Surrogate-model predictions

a cubic TaC(100)/D019 Ti3Al(10-10) junction was studied in estimated r²SCAN+rVV10, where its work of separation equals 3.27 J/m².

an α-Al(111)/orthorhombic MoGe2(001) junction was studied in estimated r²SCAN+rVV10, where its work of separation equals 3.08 J/m².